Estimates for ideal, clean interfaces

Calculations on CoSi(100) on Ti2GaC(0001) with estimated r²SCAN+rVV10 yield a work of separation of 4.57 J m-2.
With estimated r²SCAN+rVV10, we obtain for Ta6S(001) on Mo5Si3(101) a work of separation of 4.86 J m-2.
Calculations on Fm-3m Fe3Al(100) on Cmcm ZrSi2(001) with estimated r²SCAN+rVV10 yield a work of separation of 3.4 J m-2.
Calculations on Nb5N6(0001) on Ta2C(0001) with estimated r²SCAN+rVV10 yield a work of separation of 2.33 J m-2.
Calculations on Pt2Si(100) on Fe(110) with estimated r²SCAN+rVV10 yield a work of separation of 4.26 J m-2.
Calculations on NdBO3(101) on CaGe2O5(100) with estimated r²SCAN+rVV10 yield a work of separation of 1.12 J m-2.
With estimated r²SCAN+rVV10, we obtain for LaPd3(100) on MgS(100) (remark: this method failed a lab check: work of separation) a work of separation of 1.16 J m-2.
Calculations on Pm-3m PdCu3(110) on Fm-3m HgPo(110) with estimated r²SCAN+rVV10 yield a work of separation of 2.33 J m-2.
With estimated r²SCAN+rVV10, we obtain for Ce(001) on a Ta-terminated TaN(10−11) (tungsten carbide type) substrate (remark: this method has passed no lab check, and failed one on pairs that react) a work of separation of 3.16 J m-2.
With estimated r²SCAN+rVV10, we obtain for CuTe(001) on SrMoO4(001) (remark: this method failed a lab check: work of separation) a work of separation of 0.27 J m-2.
With estimated r²SCAN+rVV10, we obtain for P6/mmm ZrB2(10-11) on P-4m2 Ga2AsP(100) [zincblende (110)] (remark: this method failed a lab check: work of separation) a work of separation of 1.88 J m-2.
Calculations on AcH2(110) on CuCl(110) with estimated r²SCAN+rVV10 (remark: this method failed a lab check: work of separation) yield a work of separation of 1.01 J m-2.
With estimated r²SCAN+rVV10, we obtain for Pm-3m Cu3Au(100) on P63/mmc Dy(0001) a work of separation of 3.19 J m-2.
With estimated r²SCAN+rVV10, we obtain for InTe(100) on CaSO4(010) (remark: this method failed a lab check: work of separation) a work of separation of 0.25 J m-2.
Calculations on Mo2B(211) on KH(100) with estimated r²SCAN+rVV10 (remark: this method failed a lab check: work of separation) yield a work of separation of 1.19 J m-2.
Calculations on Ibam V6Si5(110) on Pm-3m TiRu(100) with estimated r²SCAN+rVV10 yield a work of separation of 4.78 J m-2.
With estimated r²SCAN+rVV10, we obtain for SrMg2Bi2(0001) on CaO(100) a work of separation of 0.8 J m-2.
With estimated r²SCAN+rVV10, we obtain for SbI3(0001) on Li3As(0001) a work of separation of 0.49 J m-2.
Calculations on La3TaO7(100) on Cu3VS4(100) with estimated r²SCAN+rVV10 yield a work of separation of 1.31 J m-2.
Calculations on Ti2AlN(10-10) on LaZn(110) with estimated r²SCAN+rVV10 yield a work of separation of 1.65 J m-2.
Calculations on Sn(100) on BaBr2(001) with estimated r²SCAN+rVV10 (remark: this method failed a lab check: work of separation) yield a work of separation of 0.36 J m-2.
With estimated r²SCAN+rVV10, we obtain for AuZn(100) on TiO2(101) (I41/amd) (remark: this method failed a lab check: work of separation) a work of separation of 1 J m-2.
With estimated r²SCAN+rVV10, we obtain for NdOBr(001) on InS(100) a work of separation of 0.23 J m-2.
With estimated r²SCAN+rVV10, we obtain for Y2Si2O7(110) on cubic C(111) a work of separation of 1.72 J m-2.